Estimates, from a fitted model

For each compound: ML-estimated fundamental band gap [eV]; ML-estimated bulk modulus [gigapascals]; ML-estimated thermal conductivity [W/mK]; ML-estimated modulus of rigidity [GPa]; ML-estimated static dielectric constant
ZnAl1.2Ga0.8O4: 5.69 199 8.5 97 9.2
In0.7Al3.3C3: 2.12 155 10.6 96 16.8
CuAl2SbS4: 1.82 65 1.97 28.5 11.4
Sm1.6La0.4O3: 4.99 139 1.85 59 22.6
BiHgCsSe3: 1.41 19.5 0.300 10.6 20.3
W4Sc2O11: 0.76 200 5.3 88 22.3
Ca3Ho6Ga2Te15: 1.09 41.8 0.80 20.8 16.5
Cs0.1FK0.9MnS: 3.02 41.0 2.47 21.4 8.6
YPO3.25S0.75: 5.60 104 6.0 47.0 8.4
Er2MgS4: 3.25 73 3.19 25.7 11.5
Rh2TeO6: 1.54 215 17.4 90 11.4
Hg0.03Zn0.97Te: 2.04 49.4 5.6 23.0 10.3
Bi6WO12: 2.82 70 0.98 33.3 58
Cs2AgBiBr2.63I3.37 (Fm-3m): 2.04 20.8 0.307 8.3 12.6
AgScSeS: 1.64 64 1.05 24.5 19.4
K3Hf2AsTe11 (Cc): 0.87 20.2 0.58 10.6 16.3